Machine-learning estimates, not calculations

HfZrO4 (space group Pc), vacancy of O next to interstitial Li, an ordered alloy
functional: ML-estimated HSE06
stabilization energy of the pair in v_O(0) + Li_i(+1) → v_O–Li_i(+1): 0.62 eV

wurtzite AlN, substitutional carbon on the nitrogen sublattice next to manganese at an aluminum site
functional: surrogate HSE06
pair binding energy (C_N(-1) + Mn_Al(-1) → C_N–Mn_Al(-2)): -0.81 eV

rutile GeO2, complex of a single Fe atom replacing Ge and one C atom in place of a host O atom at nearest-neighbour separation
functional: ML-predicted HSE06
charge-neutral pair binding energy: 1.66 eV

diamond, Ge_C substitution next to interstitial Cu
functional: ML-estimated HSE06
binding energy (attraction positive) for Ge_C(0) + Cu_i(+1) → Ge_C–Cu_i(+1): -0.01 eV

silicon, Be on Si's site next to interstitial Na
functional: surrogate HSE06
binding energy with the Fermi level at the valence band's top: 0.95 eV

β-Ga2O3 (space group C2/m), I atom occupying an O site paired with Zn at a Ga site
functional: estimated HSE06
binding energy evaluated at the host's own trapped hole's level: 1.76 eV

zinc-blende GaP (space group F-43m), Cd on the Ga sublattice and the Sn-on-Ga substitution side by side
functional: ML-estimated HSE06
fixed-charge binding energy (q = 0): 0.34 eV

crystalline InGaZnO4, with Ga and Zn ordered in rows, S_O substitution next to an extra, interstitial N atom
functional: ML-HSE06
charge-conserving binding energy for S_O(0) + N_i(-1) → S_O–N_i(-1): 0.05 eV

anatase TiO2 (space group I41/amd), Zr at a site normally held by Ti directly beside La occupying one Ti site
functional: estimated HSE06
neutral-state association energy: -0.06 eV

zinc-blende AlAs, extra, interstitial Co atom beside a Nb_Al substitution
functional: surrogate HSE06
equilibrium binding energy at the valence band's top: -0.67 eV

bulk 2H-MoS2, V_S defect and the Ca_Mo substitutional defect on neighbouring sites
functional: ML-HSE06
binding energy evaluated at the conduction band's bottom: -0.01 eV

zinc-blende BAs, Be at a site normally held by B immediately neighbouring Cl at an interstitial site
functional: ML-HSE06
binding energy of the complex formed via Be_B(-1) + Cl_i(+1) → Be_B–Cl_i(0): 1.17 eV

BN (space group F-43m), germanium in place of one boron atom paired with a Nb_B substitution
functional: surrogate HSE06
binding energy when E_F lies at the valence band's top: -1.37 eV

monoclinic HfO2, complex of a Be interstitial and interstitial O
functional: ML-HSE06
binding energy (positive if they attract) (between neutral defects): 5.38 eV

Cu2O (space group Pn-3m), interstitial C beside Si on the Cu site
functional: surrogate HSE06
binding energy of the complex formed via Si_Cu(0) + C_i(-1) → Si_Cu–C_i(-1): 2.04 eV

alpha-quartz SiO2 (space group P3221), Li_i defect next to K at an interstitial site
functional: ML-HSE06
neutral complex dissociation energy: 3.83 eV

zinc-blende SiGe, Bi on the Si sublattice and Ru occupying one Si site on neighbouring sites, an ordered alloy
functional: estimated HSE06
binding energy with pair and constituents neutral: 0.61 eV

4H-SiC, scandium replacing a carbon atom paired with a carbon atom at an interstitial site
functional: ML-predicted HSE06
defect-pair binding energy for Sc_C(0) + C_i(0) → Sc_C–C_i(0): 2.16 eV

zircon, ZrSiO4, interstitial Ni atom and P occupying one Si site on neighbouring sites
functional: ML-HSE06
binding energy (positive if they attract) (P_Si(+1) + Ni_i(0) → P_Si–Ni_i(+1)): 0.41 eV

zinc-blende GaAs, Ca on Ga's site next to Sr on Ga's site
functional: surrogate HSE06
binding energy (attraction positive) for Ca_Ga(-1) + Sr_Ga(-1) → Ca_Ga–Sr_Ga(-2): -0.29 eV

hafnon (HfSiO4), La on Hf's site next to N on O's site
functional: ML-estimated HSE06
binding energy (Fermi level at mid-gap): -0.7 eV

tetragonal SrTiO3, Li on Ti's site next to P on O's site
functional: estimated HSE06
defect-pair binding energy for Li_Ti(-3) + P_O(+1) → Li_Ti–P_O(-2): 0.68 eV

bixbyite In2O3, Na occupying one In site in the first coordination shell of Na at a site normally held by In
functional: estimated HSE06
energy gain upon Na_In(-2) + Na_In(-1) → Na_In–Na_In(-3): -0.17 eV

hexagonal La2O3, vacancy left by a missing La atom in the first coordination shell of B at a site normally held by La
functional: ML-predicted HSE06
reaction energy gain for B_La(0) + v_La(-3) → B_La–v_La(-3): 0.37 eV